{"formula": "Ge2 O9 Sr6 Te1", "sg": "Fm-3m, #225", "xc": "ML-HSE06 hybrid DFT", "predicted bandgap [eV]": 3.18}
{"formula": "Cu2S", "sg": "Pn-3m", "xc": "ML-GW (G₀W₀@r2SCAN)", "predicted bandgap [eV]": 2.17}
{"formula": "C8H18N2NiAs2", "sg": "Pc, #7", "xc": "ML-HSE06 hybrid DFT", "predicted bandgap [eV]": 3.32}
{"formula": "Er1 In3 La2 O9", "sg": "Ibca, #73", "xc": "an ML model of an optimally tuned hybrid with spin-orbit coupling", "remark": "4f levels left out", "predicted bandgap [eV]": 4.06}
{"formula": "Mg3Pd2Zn4", "sg": "Pmm2", "xc": "ML-HSE06 hybrid DFT", "predicted bandgap [eV]": 0.00}
{"formula": "F3 Ge3 S12 Sb1 Ta2", "sg": "P1, #1", "xc": "ML-HSE06 hybrid DFT", "predicted bandgap [eV]": 2.19}
{"formula": "Ca2 Hf7 O16", "sg": "P-31c, #163", "xc": "ML-HSE06 hybrid DFT", "predicted bandgap [eV]": 5.82}
{"formula": "Mn1 O1 Te1", "sg": "R-3m, #166", "xc": "ML-HSE06 hybrid DFT", "predicted bandgap [eV]": 0.00}
{"formula": "Sr2NbWN5", "sg": "Cmc21", "xc": "ML-HSE06 hybrid DFT", "predicted bandgap [eV]": 2.72}
{"formula": "Ce1 Te4 Tl4", "sg": "P-42_1c, #114", "xc": "ML-HSE06 hybrid DFT", "predicted bandgap [eV]": 0.96}
{"formula": "RuOs3Ge4", "sg": "R3", "xc": "ML-HSE06 hybrid DFT", "predicted bandgap [eV]": 0.79}
{"formula": "Cd1 Ni1 O8 W2", "sg": "P-3m1, #164", "xc": "ML-HSE06 hybrid DFT", "predicted bandgap [eV]": 5.39}